Machine-learning estimates for real and hypothetical materials

crystal; symmetry; method; shear modulus [GPa]
Sc2Ca7O10; Cmcm; ML-r²SCAN; 74